Estimates from a network trained on simulations for known or invented materials.

We ran ML-DFT-r2SCAN on intermetallic TaZrMnCo (#216) and found that its ω_p is 3.9 eV.
When amorphous Ge0.7Hf0.3O1.71N0.19 on monolayer WS2 is calculated with ML-r²SCAN with hybrid band edges (remark: a learned potential made the glass; this method failed a lab check), the conduction band lineup (Ge₀.₇Hf₀.₃O₁.₇₁N₀.₁₉ measured from WS₂) is 0.7 eV.